# Machine-learning estimates for real and hypothetical materials (not calculations)

Formula & Symmetry & System & Functional & Remark & Result \\
\hline
Ba$_7$MgO$_8$ & Cm & pair of Mg_Ba and Ba_Mg antisite defects, charge: 0 & ML-r2SCAN & - & energy required to interchange two atoms on nearby lattice sites 1.41 eV \\
EuH$_2$O$_4$Yb(100) slab & C2 & - & ML-r2SCAN & - & E$_{surf}$ 0.76 J m⁻² \\
3C-SiC(100)/Zr$_5$Si$_3$ interface & - & - & ML-r²SCAN with HSE06 band edges & this method failed a lab check & E$_c$ − E$_F$ at the interface 0.42 eV \\
Pd(111)/single-layer WSSe (S side down) & - & - & ML-r²SCAN+rVV10 with HSE06 band edges & this method failed a lab check & E$_c$ − E$_F$ at the interface 0.90 eV \\
CdS$_{1-x}$Se$_x$ (x = 0.3125)/Al$_{0.375}$Ga$_{0.625}$As$_{0.4375}$Sb$_{0.5625}$ heterojunction on InP(001) & - & - & ML-HSE06 + spin-orbit coupling & this method failed a lab check & conduction-band offset (Al$_{0.375}$Ga$_{0.625}$As$_{0.4375}$Sb$_{0.5625}$ minus CdS$_{0.6875}$Se$_{0.3125}$) 0.92 eV \\
film of Ti$_2$AlN(0001) (P6$_3$/mmc) on ScAlN$_2$(010) (Pmc2$_1$) [wurtzite (10-10)] & - & - & ML-r²SCAN+rVV10 & this method failed a lab check & work of separation 3.05 J m⁻² \\
Co3Pt12Cu & P4/mmm & (211) surface & ML-r2SCAN & - & WF 5.22 eV \\
In$_{0.125}$Al$_{0.8125}$Ga$_{0.0625}$As/In$_{0.5}$Ga$_{0.5}$As$_{0.875}$P$_{0.125}$ heterojunction on GaAs(001) & - & - & ML-HSE06 + spin-orbit coupling & this method failed a lab check & conduction-band offset (In$_{0.5}$Ga$_{0.5}$As$_{0.875}$P$_{0.125}$ minus In$_{0.125}$Al$_{0.8125}$Ga$_{0.0625}$As) -0.48 eV \\